Surrogate-model predictions

Formula, Functional, Remark, Result
Ir2P(111) (Fm-3m) on a FePt(101) (P4/mmm) substrate, ML-r2SCAN+rVV10, -, work of separation per unit area 3.2 J/m^2
Ag(001) on HfO2(001) (baddeleyite structure), ML-r2SCAN+rVV10, this method failed a lab check: a work of adhesion's change between two substrates, interface separation energy 0.83 J/m^2
YPO4(100)–Pb(001) interface, ML-r2SCAN+rVV10, this method failed a lab check: a work of adhesion's change between two substrates, interface separation energy 0.38 J/m^2
Sn(100) (I41/amd) on a Sc3InN(110) (Pm-3m) substrate, ML-r2SCAN+rVV10, -, work of separation per unit area 1.95 J/m^2
P-3m1 SrZn2As2(10-11) on P-3m1 CaMg2As2(10-11), ML-r2SCAN+rVV10, -, work of separation per unit area 1.27 J/m^2
YGe3(010) (Cmcm) on a TiC(100) (Fm-3m) substrate, ML-r2SCAN+rVV10, -, work of separation per unit area 2.21 J/m^2
ScPt3(100) (Pm-3m) on a SrF2(110) (Fm-3m) substrate, ML-r2SCAN+rVV10, this method failed a lab check: work of separation, work of separation per unit area 1.13 J/m^2
Mo2B(001) (I4/mcm) on a CaHCl(001) (P4/nmm) substrate, ML-r2SCAN+rVV10, this method failed a lab check: work of separation, work of separation per unit area 0.57 J/m^2
Mo2C(111) (Pbcn) on a PtGe2(010) (Pnnm) substrate, ML-r2SCAN+rVV10, -, work of separation per unit area 3.06 J/m^2
SrHBr(001) (P4/nmm) on a BeO(10-10) (P63mc) substrate, ML-r2SCAN+rVV10, -, work of separation per unit area 0.56 J/m^2
Fm-3m HoTe(100) on R-3m TlBiS2(0001), ML-r2SCAN+rVV10, this method failed a lab check: work of separation, work of separation per unit area 0.46 J/m^2
ErMg(100) (Pm-3m) on a La2TiO5(001) (Pnma) substrate, ML-r2SCAN+rVV10, this method failed a lab check: work of separation, work of separation per unit area 2.44 J/m^2
PtSb(10-10) (P63/mmc) on a TiO2(100) (P42/mnm) substrate, ML-r2SCAN+rVV10, this method failed a lab check: work of separation, work of separation per unit area 0.33 J/m^2
Pnnm Pd2B(110) on P-3m1 SrMg2Bi2(10-11), ML-r2SCAN+rVV10, this method failed a lab check: work of separation, work of separation per unit area 1.51 J/m^2
TaBO4(110) (I41/amd) on a BaSiO3(001) (P212121) substrate, ML-r2SCAN+rVV10, -, work of separation per unit area 0.88 J/m^2
I4/mcm Pt3Ge(101) on I4/mmm In(101), ML-r2SCAN+rVV10, -, work of separation per unit area 2.5 J/m^2
Rh(001) on Li2O(111) (antifluorite structure), ML-r2SCAN+rVV10, this method failed a lab check: a work of adhesion's change between two substrates, interface separation energy 1.05 J/m^2
Ag(100) (Fm-3m) on an Au(100) (Fm-3m) substrate, ML-r2SCAN+rVV10, -, work of separation per unit area 2.78 J/m^2
V2GaC(10-10) (P63/mmc) on a NiMnSb(110) (F-43m) substrate, ML-r2SCAN+rVV10, -, work of separation per unit area 1.84 J/m^2
TiH2(101) (I4/mmm) on a SrAu2O4(100) (I41/a) substrate, ML-r2SCAN+rVV10, this method failed a lab check: work of separation, work of separation per unit area 4.28 J/m^2
InTaO4(−111)–TiAl(101) interface, ML-r2SCAN+rVV10, this method failed a lab check: a work of adhesion's change between two substrates, interface separation energy 2.18 J/m^2
PdHg(101) (P4/mmm) on a Mo2GaC(10-12) (P63/mmc) substrate, ML-r2SCAN+rVV10, -, work of separation per unit area 2.27 J/m^2
BaHCl(001) (P4/nmm) on a Ba2ZrO4(001) (I4/mmm) substrate, ML-r2SCAN+rVV10, -, work of separation per unit area 0.45 J/m^2
Nb3B4(001) (Immm) on a Pd2Si(11-21) (P-62m) substrate, ML-r2SCAN+rVV10, -, work of separation per unit area 3.75 J/m^2